* interface of InAsP (P fraction 0.875) with HgCdS (Hg fraction 0.125), (001) orientation, at the in-plane lattice constant of Hg₀.₅₆₂₅Mg₀.₄₃₇₅S: ML-HSE06 + spin-orbit coupling (remark: this method failed a lab check) valence band offset Ev(InAs₀.₁₂₅P₀.₈₇₅) − Ev(Hg₀.₁₂₅Cd₀.₈₇₅S) 0.93 eV
* interface of InP with GaAsP (P fraction 0.1875), (001) orientation, at the in-plane lattice constant of In₀.₃₇₅Al₀.₆₂₅As: ML-HSE06 + spin-orbit coupling (remark: this method failed a lab check) valence band offset Ev(InP) − Ev(GaAs₀.₈₁₂₅P₀.₁₈₇₅) -0.49 eV
* In0.0625Ga0.9375N/Al0.25Ga0.75N on Al0.5Ga0.5N(10−10): ML-HSE06 + spin-orbit coupling (remark: this method failed a lab check) valence band offset Ev(In₀.₀₆₂₅Ga₀.₉₃₇₅N) − Ev(Al₀.₂₅Ga₀.₇₅N) 0.32 eV
* interface of InN with In₀.₈₇₅Al₀.₁₂₅As₀.₃₇₅Sb₀.₆₂₅, (110) orientation, at the in-plane lattice constant of In₀.₅₅₅Ga₀.₄₄₅As: ML-HSE06 + spin-orbit coupling (remark: this method failed a lab check) valence band offset Ev(InN) − Ev(In₀.₈₇₅Al₀.₁₂₅As₀.₃₇₅Sb₀.₆₂₅) -0.84 eV
* interface of GaSb with In₀.₂₅Al₀.₆₈₇₅Ga₀.₀₆₂₅As, (001) orientation, at the in-plane lattice constant of AlAs₀.₃₁₂₅Sb₀.₆₈₇₅: ML-HSE06 + spin-orbit coupling (remark: this method failed a lab check) valence band offset Ev(GaSb) − Ev(In₀.₂₅Al₀.₆₈₇₅Ga₀.₀₆₂₅As) 0.90 eV
* interface of MgS₀.₅Se₀.₄₃₇₅Te₀.₀₆₂₅ with InAlAs (In fraction 0.125), (001) orientation, at the in-plane lattice constant of GaAs: ML-HSE06 + spin-orbit coupling (remark: this method failed a lab check) valence band offset Ev(MgS₀.₅Se₀.₄₃₇₅Te₀.₀₆₂₅) − Ev(In₀.₁₂₅Al₀.₈₇₅As) -1.26 eV
* interface of InGaAs (In fraction 0.3125) with Zn₀.₂₅Cd₀.₃₁₂₅Mg₀.₄₃₇₅S₀.₇₅Se₀.₂₅, (001) orientation, at the in-plane lattice constant of InP: ML-HSE06 + spin-orbit coupling (remark: this method failed a lab check) valence band offset Ev(In₀.₃₁₂₅Ga₀.₆₈₇₅As) − Ev(Zn₀.₂₅Cd₀.₃₁₂₅Mg₀.₄₃₇₅S₀.₇₅Se₀.₂₅) 1.55 eV
* interface of GaAsP (P fraction 0.5) with In₀.₇₅Al₀.₀₆₂₅Ga₀.₁₈₇₅As, (110) orientation, at the in-plane lattice constant of AlAs₀.₃₇₅P₀.₆₂₅: ML-HSE06 + spin-orbit coupling (remark: this method failed a lab check) valence band offset Ev(GaAs₀.₅P₀.₅) − Ev(In₀.₇₅Al₀.₀₆₂₅Ga₀.₁₈₇₅As) -0.63 eV
* interface of SiGe (Ge fraction 0.28125) with In₀.₈₁₂₅Al₀.₁₈₇₅As₀.₆₂₅P₀.₃₇₅, (001) orientation, at the in-plane lattice constant of Si₀.₃₇₅Ge₀.₆₂₅: ML-HSE06 + spin-orbit coupling (remark: this method failed a lab check) valence band offset Ev(Si₀.₇₁₈₇₅Ge₀.₂₈₁₂₅) − Ev(In₀.₈₁₂₅Al₀.₁₈₇₅As₀.₆₂₅P₀.₃₇₅) -0.04 eV
* In0.5Ga0.5As/In0.875Al0.0625Ga0.0625As on Si(110): ML-HSE06 + spin-orbit coupling (remark: this method failed a lab check) valence band offset Ev(In₀.₅Ga₀.₅As) − Ev(In₀.₈₇₅Al₀.₀₆₂₅Ga₀.₀₆₂₅As) -0.09 eV
* interface of CdZnO (Cd fraction 0.25) with AlN, (0001) orientation, at the in-plane lattice constant of Cd₀.₁₈₇₅Zn₀.₈₁₂₅O: ML-HSE06 + spin-orbit coupling (remark: this method failed a lab check) valence band offset Ev(Cd₀.₂₅Zn₀.₇₅O) − Ev(AlN) 0.46 eV
* In0.3125Ga0.6875As/In0.375Al0.625As0.5Sb0.5 on In0.25Al0.75Sb(001): ML-HSE06 + spin-orbit coupling (remark: this method failed a lab check) valence band offset Ev(In₀.₃₁₂₅Ga₀.₆₈₇₅As) − Ev(In₀.₃₇₅Al₀.₆₂₅As₀.₅Sb₀.₅) 0.20 eV
* interface of AlGaAs (Al fraction 0.4375) with Al₀.₅₆₂₅Ga₀.₄₃₇₅As₀.₃₇₅P₀.₆₂₅, (001) orientation, at the in-plane lattice constant of GaAs: ML-HSE06 + spin-orbit coupling (remark: this method failed a lab check) valence band offset Ev(Al₀.₄₃₇₅Ga₀.₅₆₂₅As) − Ev(Al₀.₅₆₂₅Ga₀.₄₃₇₅As₀.₃₇₅P₀.₆₂₅) 0.27 eV
* interface of MgSe with AlAs, (001) orientation, at the in-plane lattice constant of InP: ML-HSE06 + spin-orbit coupling (remark: this method failed a lab check) valence band offset Ev(MgSe) − Ev(AlAs) -1.58 eV
* interface of AlAsP (P fraction 0.1875) with In₀.₁₂₅Ga₀.₈₇₅As₀.₆₂₅P₀.₃₇₅, (110) orientation, at the in-plane lattice constant of GaAs: ML-HSE06 + spin-orbit coupling (remark: this method failed a lab check) valence band offset Ev(AlAs₀.₈₁₂₅P₀.₁₈₇₅) − Ev(In₀.₁₂₅Ga₀.₈₇₅As₀.₆₂₅P₀.₃₇₅) -0.51 eV
* interface of In₀.₃₇₅Al₀.₅₆₂₅Ga₀.₀₆₂₅N with AlN, (0001) orientation, at the in-plane lattice constant of GaN: ML-HSE06 + spin-orbit coupling (remark: this method failed a lab check) valence band offset Ev(In₀.₃₇₅Al₀.₅₆₂₅Ga₀.₀₆₂₅N) − Ev(AlN) 0.63 eV
* interface of GaPSb (Sb fraction 0.3125) with AlGaAs (Al fraction 0.9375), (001) orientation, at the in-plane lattice constant of Al₀.₁₂₅Ga₀.₈₇₅P: ML-HSE06 + spin-orbit coupling (remark: this method failed a lab check) valence band offset Ev(GaP₀.₆₈₇₅Sb₀.₃₁₂₅) − Ev(Al₀.₉₃₇₅Ga₀.₀₆₂₅As) 0.82 eV
* interface of InAlSb (In fraction 0.75) with In₀.₂₅Al₀.₃₁₂₅Ga₀.₄₃₇₅Sb, (110) orientation, at the in-plane lattice constant of GaSb: ML-HSE06 + spin-orbit coupling (remark: this method failed a lab check) valence band offset Ev(In₀.₇₅Al₀.₂₅Sb) − Ev(In₀.₂₅Al₀.₃₁₂₅Ga₀.₄₃₇₅Sb) 0.20 eV
* interface of InAsP (P fraction 0.5625) with GaAsP (P fraction 0.3125), (110) orientation, at the in-plane lattice constant of GaAs: ML-HSE06 + spin-orbit coupling (remark: this method failed a lab check) valence band offset Ev(InAs₀.₄₃₇₅P₀.₅₆₂₅) − Ev(GaAs₀.₆₈₇₅P₀.₃₁₂₅) 0.21 eV
* interface of CdSe with SiGe (Ge fraction 0.1875), (110) orientation, at the in-plane lattice constant of ZnTe: ML-HSE06 + spin-orbit coupling (remark: this method failed a lab check) valence band offset Ev(CdSe) − Ev(Si₀.₈₁₂₅Ge₀.₁₈₇₅) -1.04 eV
* interface of SiGe (Ge fraction 0.84375) with SiGe (Ge fraction 0.75), (001) orientation, at the in-plane lattice constant of Ge: ML-HSE06 + spin-orbit coupling (remark: this method failed a lab check) valence band offset Ev(Si₀.₁₅₆₂₅Ge₀.₈₄₃₇₅) − Ev(Si₀.₂₅Ge₀.₇₅) 0.05 eV
* interface of GaSb with Al₀.₅₆₂₅Ga₀.₄₃₇₅As₀.₄₃₇₅Sb₀.₅₆₂₅, (001) orientation, at the in-plane lattice constant of InP: ML-HSE06 + spin-orbit coupling (remark: this method failed a lab check) valence band offset Ev(GaSb) − Ev(Al₀.₅₆₂₅Ga₀.₄₃₇₅As₀.₄₃₇₅Sb₀.₅₆₂₅) 0.67 eV
* CdTe/CdSe on CdTe(001): ML-HSE06 + spin-orbit coupling (remark: this method failed a lab check) valence band offset Ev(CdTe) − Ev(CdSe) 0.42 eV
* interface of AlGaAs (Al fraction 0.125) with Al₀.₅Ga₀.₅As₀.₅P₀.₅, (001) orientation, at the in-plane lattice constant of GaAs: ML-HSE06 + spin-orbit coupling (remark: this method failed a lab check) valence band offset Ev(Al₀.₁₂₅Ga₀.₈₇₅As) − Ev(Al₀.₅Ga₀.₅As₀.₅P₀.₅) 0.38 eV